Approximate values from a learned model.

formula; space group; case; functional; remark; result
SiO2/HfO2 (amorphous, oxide dipole layer with Lu/Nb = 50/50, Lu + Nb dose: 10.9×10¹⁴ atoms/cm²); -; -; ML-DFT (r2SCAN); "a learned potential made the glass; this method failed a lab check; the HfO2 is largely crystalline"; change in threshold voltage -0.066 V
Ba2ZnN2; No. 139; Pm dopant on a Ba site; ML-r²SCAN with HSE06 band edges; "further charges may be stable; 4f levels left out"; (0/+1) thermodynamic transition level above the valence band edge 1.26 eV
Zn5As2P3H35N10O20; P-1; -; ML-hybrid DFT (HSE06); -; estimated energy gap 5.67 eV
Ru2VGe(105) surface; No. 123; -; ML-DFT (r2SCAN); -; WF 4.59 eV
amorphous Dy0.9La0.1O1.5/GaSb interface; -; -; ML-r²SCAN with hybrid band edges; "a learned potential made the glass; this method failed a lab check; 4f levels left out"; ΔEc (Dy0.9La0.1O1.5 relative to GaSb) 2.00 eV
Fd-3m MgCu2(110) on Pmc21 AlGaN2(110) [wurtzite (10-10)], fit 2; -; -; ML-r²SCAN+rVV10 with HSE06 band edges; this method failed a lab check; ΦBn 2.05 eV
SrCl2(111) [Fm-3m] on a Gd3NbO7(100) [Cmcm] substrate; -; -; ML-r²SCAN+rVV10 with HSE06 band edges; 4f levels left out; valence band offset of SrCl2 with respect to Gd3NbO7 -0.50 eV
CdS(100) [F-43m] on a SrAu2O4(110) [I4_1/a] substrate; -; -; ML-r²SCAN+rVV10 with HSE06 band edges; -; valence band offset of CdS with respect to SrAu2O4 0.46 eV
AlHfON glass (35.3 at.% Al, 8.3 at.% Hf, 29.9 at.% O and 26.5 at.% N); -; -; ML-r²SCAN+rVV10; a learned potential made the glass; mass density ρm 4.79 g/cm3
Te-Ge-S-Ga glass (26 at.% Ge, 26 at.% S and 12 at.% Ga, balance Te); -; -; ML-hybrid DFT (HSE06); a learned potential made the glass; estimated band gap Eg excluding band-tail states 1.64 eV
TiPt8 in contact with Ge(110); -; -; ML-r²SCAN with HSE06 band edges; this method failed a lab check; ΦBn 0.63 eV
HgBeTe2; No. 122; interstitial H atom; an ML model of the study of a defect (r²SCAN, against HSE06's band edges); further charges may be stable; E_f(defect) at EF = (EV + EC)/2 for the most favorable chemical potentials 1.94 eV